Neither calculated nor measured, every value below is a machine-learned model's estimate of what the named method would find. Some random noise has been added.

The table lists the ML-predicted r²SCAN+rVV10 relaxed separation work (lower of the values for leaving the impurity on the film or on the substrate) for an interface holding H at 0.27 monolayer coverage between Ti(0001) and bismite-type Bi2O3(-101) (remark: this method failed a lab check: a work of adhesion's change between two substrates) as 4.6 J/m^2.
The ML-predicted r2SCAN functional places the work of separation (relaxed separated slabs minus the joined interface, per unit area, with the impurity on its preferred side) for a layer of Al(001) on a substrate of ζ-Fe2N-type Mo2C(110) with 5.0 C atoms per square nanometre sandwiched between them (remark: not checked against measurements) at 2.9 J/m^2.
Estimated pairwise binding energy for C substituting for Mo in the first coordination shell of one Nb atom in place of a host Mo atom in single-layer MoS2 (remark: all defects neutral) (ML-predicted HSE06): 0.67 eV.
According to ML-predicted HSE06, the binding energy Eb for neutral defects (positive = bound) for a Pd interstitial adjacent to O-site Te in monoclinic hafnium dioxide (No. 14) equals 1.1 eV.
In ML-predicted r2SCAN, the best-site segregation energy associated with an interstitial F atom at the interface of Si(111) with an overlayer of ZrGe (remark: an idealized interface) is about -1.2 eV.
ML-predicted r2SCAN film-substrate work of separation (including relaxation, with the impurity remaining on the surface where it is more stable) for the RuAl(110)/orthorhombic perovskite-type SrHfO3(001) boundary decorated with H at a coverage of 0.44 ML (remark: not checked against measurements): 0.9 J/m^2.
ML-predicted HSE06 binding energy for neutral pair from neutral constituents (> 0 is attractive) for a pair made of carbon at a substitutional site and zinc in an interstitial position in Ge (germanium): 0.21 eV.
Question: For a Ga–Ru defect pair (Ga(Si)–Ru(Si)) in elemental silicon, what is the E_bind (neutral pair from neutral constituents, > 0 is attractive) in ML-predicted HSE06? Answer: about 0.2 eV.
What does ML-predicted HSE06 give for the complex binding energy (neutral defects, energy cost of separating the pair) of substitutional Sb on the In site neighboring Al in an interstitial position in zinc blende InP? 0.7 eV.
Turning to the Hf5Si3/SiGe(110) heterointerface hosting one Co atom in an interstitial position (remark: an idealized interface), the ML-predicted r2SCAN best-site segregation energy (interface minus semiconductor interior) amounts to -2.3 eV.
Note on Nb(110) in contact with matlockite-type LaOCl(001) across an interface containing 10.4 atoms/nm² of B (remark: this method failed a lab check: a work of adhesion's change between two substrates): work of separation (relaxed, with the impurity staying on whichever surface gives the lower energy) with ML-predicted r²SCAN+rVV10 is 0.7 J/m^2.
For the pairing energy (neutral pair from neutral constituents, positive if bound) of a zirconium interstitial adjacent to a nickel substitutional in Si-I, ML-predicted HSE06 yields about 2.14 eV.
The ML-predicted HSE06 functional places the binding energy (positive if they attract) (between neutral defects) for substitutional Ba on the Hf site paired with substitutional Br on the O site (Ba_Hf–Br_O) in monoclinic HfO2 at about 4.64 eV.
The ML-predicted r2SCAN data give the interfacial work of separation for TiAl(101) deposited over O impurities at 2.9e14 cm⁻² on Pd-terminated delafossite-type PdCoO2(0001) (remark: not checked against measurements) as 4.3 J/m^2.
